# A fitted model's guesses for materials that may not exist (not first-principles results)

Calculations on orthorhombic Ga3Ni3Si2 in Pmmn, orthorhombic with ML-DFT-r2SCAN yield a largest principal plasma frequency of 6.00 eV.

Calculations on Mn3Ga2Si10Ru10 in P1 with ML-DFT-r2SCAN yield a DOS at the Fermi level of 0.202 per eV per atom.

Calculations on substitutional titanium on the tin site (Ti_Sn) in tetragonal Be2SnSiAs4 in I-4, tetragonal with ML-r2SCAN, against HSE06's band edges yield a distance of the deepest charge transition level from the closer band edge of 0.343 eV.

Calculations on tetragonal Sr2Ag4AsCo3 in P-4m2, tetragonal with ML-DFT-r2SCAN yield a Poisson's coefficient ν of 0.345.